These calculated values have been blurred a little, so none is exact

| crystal | space group | system | functional | remark | result |
|---|---|---|---|---|---|
| monoclinic HfO2 | P21/c | S on O's site next to a vacancy of Hf | approximate HSE06 | S_O–v_Hf(0) can rearrange into a lower defect; S_O–v_Hf can rearrange into a lower defect; the host may rearrange around v_Hf(0) | E_bind (energy released on pairing) for neutral pair from neutral constituents 7.06 eV |
| GaN | - | Ca_Ga–V_Ga pair | approximate HSE06 | Ca_Ga–v_Ga(+2) can rearrange into a lower defect; the host may rearrange around Ca_Ga–v_Ga(+2); Ca_Ga–v_Ga can rearrange into a lower defect | E_bind (energy released on pairing) for (Ca_Ga-V_Ga)^{+2} formed from Ca_Ga^{+1} + V_Ga^{+1} 2.81 eV |
| Si | - | Te_Si–F_i pair | approximate HSE06 | - | E_bind (energy released on pairing) for EF at the CBM 0.97 eV |
| 4H-SiC | - | F_C–Si_C pair | approximate HSE06 | - | E_bind (energy released on pairing) for (F_C-Si_C)^{+1} formed from F_C^{+1} + Si_C^{0} 1.92 eV |
| alpha-Al2O3 | R-3c | C_Al–Ge_Al pair | approximate HSE06 | C_Al–Ge_Al(-3) has rearranged away from the named sites; the host may rearrange around C_Al–Ge_Al(-3); the host may rearrange around C_Al(-2) | E_bind (energy released on pairing) for (C_Al-Ge_Al)^{-3} formed from C_Al^{-2} + Ge_Al^{-1} 1.75 eV |
| alpha-quartz SiO2 | - | Ga_Si–Li_i pair | approximate HSE06 | Ga_Si–Li_i can rearrange into a lower defect | E_bind (energy released on pairing) for neutral pair from neutral constituents 7.86 eV |
| monoclinic ZrO2 | P21/c | Ga_Zr–Nb_Zr pair | approximate HSE06 | - | E_bind (energy released on pairing) for (Ga_Zr-Nb_Zr)^{-1} formed from Ga_Zr^{-1} + Nb_Zr^{0} 0.08 eV |
| β-Ga2O3 | C2/m | Hf_Ga–Si_Ga pair | approximate HSE06 | - | E_bind (energy released on pairing) for (Hf_Ga-Si_Ga)^{+2} formed from Hf_Ga^{+1} + Si_Ga^{+1} -0.46 eV |